Surrogate-model predictions

Formula & Space group & Case & Theory & Remark & Result \\
\hline
wurtzite AlN & - & Sn in place of one Al atom beside Si in place of one Al atom & ML-estimated HSE06 & shallow levels aren't counted & thermodynamic charge transition level (+2/0) from the valence band 3.87 eV \\
monoclinic ZrO2 & - & single Ni interstitial and the P-on-Zr substitution side by side & ML-estimated HSE06 & shallow levels aren't counted & +1/-1 thermodynamic level (from VBM) 4.03 eV \\
WSe2 & P63/mmc & Sb in interstitial configuration, q = 0, bulk 2H & estimated HSE06 & - & long-range migration barrier 1.15 eV \\
zinc-blende GaP & - & nearest-neighbour configuration of Sr at a site normally held by Ga and interstitial H & surrogate HSE06 & - & binding energy (positive if they attract) (between neutral defects) 2.53 eV \\
orthorhombic Si2N2O & - & Si monovacancy with substitutional Ge on the Si site as its nearest neighbour & estimated HSE06 & shallow levels aren't counted & transition level below conduction band (+1/0) 5.45 eV \\
4H-SiC & - & In on C's site next to interstitial H & ML-predicted HSE06 & - & defect-pair binding energy for In_C(0) + H_i(+1) → In_C–H_i(+1) 1.11 eV \\
wurtzite GaN & - & Y_Ga-N_i pair & ML-predicted HSE06 & shallow levels aren't counted & E_C − ε(+1/0) 1.49 eV \\
rutile TiO2 & - & W-on-Ti substitution with an extra N atom between lattice sites as its nearest neighbour & ML-estimated HSE06 & shallow levels aren't counted & ε(+5/+4) above the valence band maximum 0.81 eV \\
cubic Sc2O3 & Ia-3 & nearest-neighbor pair of an In_Sc substitution and In at a Sc site & ML-HSE06 & shallow levels aren't counted & ε(+1/0) referenced to the valence band edge 0.27 eV \\
LiTaO3 & R3c & As interstitial in charge state -1, rhombohedral & estimated HSE06 & - & diffusion barrier 0.74 eV \\
β-Si3N4 & - & Be_Si-Cr_i pair & ML-estimated HSE06 & - & complex binding energy for total charge -1 2.24 eV \\
B1 MgO & - & 1NN complex of In substituting for Mg with one Mg atom in place of a host O atom & ML-predicted HSE06 & - & binding energy (positive if they attract) (In_Mg(+1) + Mg_O(0) → In_Mg–Mg_O(+1)) 0.79 eV \\
In0.5Ga0.5As, with In and Ga in alternate (001) planes (the real alloy is mostly random) & - & complex of the Ga vacancy and the Sr_Ga substitutional defect at nearest-neighbour separation & estimated HSE06 & shallow levels aren't counted & -1/-2 thermodynamic level (from VBM) 0.53 eV \\
germanium & - & S on Ge's site next to interstitial Na & ML-estimated HSE06 & - & energy gain upon S_Ge(0) + Na_i(+1) + 2 e⁻ → S_Ge–Na_i(-1) 0.68 eV \\
rutile GeO2 & P42/mnm & complex of an extra Cl atom between lattice sites and Si on the Ge sublattice at nearest-neighbour separation & ML-HSE06 & - & binding energy of the neutral pair 0.31 eV \\
SiGe, ordered as zinc blende (the real alloy is random) & - & Ag at a site normally held by Si and the Ga-on-Si substitution side by side & ML-estimated HSE06 & shallow levels aren't counted & (0/-1) level measured from the valence band maximum 0.22 eV \\
rhombohedral LaAlO3 & - & 1NN complex of an extra Cl atom between lattice sites with the O monovacancy & estimated HSE06 & - & charge-neutral pair binding energy 2.04 eV \\
wurtzite ZnO & P63mc & 1NN complex of one Li atom in an interstitial position with a single Zn vacancy & ML-predicted HSE06 & shallow levels aren't counted & +1/0 level, VBM-referenced 0.08 eV \\
fluorite CaF2 & - & chlorine substituting for fluorine paired with a Ga_Ca substitution & ML-estimated HSE06 & - & binding energy of the complex formed via Cl_F(+1) + Ga_Ca(+1) → Cl_F–Ga_Ca(+2) 0.42 eV \\
silicon & - & carbon atom at an interstitial site beside substitutional rhenium on the silicon sublattice & ML-HSE06 & - & pair binding energy at total charge -1 1.84 eV \\
InGaZnO4 & P2/m & complex of Mn in place of one Ga atom and a V_O vacancy, an ordered alloy & ML-predicted HSE06 & - & binding energy when E_F lies at the valence band's top -1.01 eV \\
α-SnO & - & Mo-on-Sn substitution adjacent to the V_O defect & ML-HSE06 & - & pair binding energy at total charge +1 0.29 eV \\
hexagonal BN & - & Zn replacing a B atom beside a Nb atom occupying a B site & ML-estimated HSE06 & - & binding energy when E_F lies at mid-gap 1.46 eV \\
Y2O3 & - & mobile interstitial P [+5], bixbyite & ML-estimated r2SCAN & - & diffusion barrier 2.6 eV \\